Estimates for ideal, clean interfaces

At the ML-estimated r²SCAN+rVV10 level, P6/mmm YB2(10-11) on P21/m TaSe3(10-2) shows a work of separation of 1.6 J/m².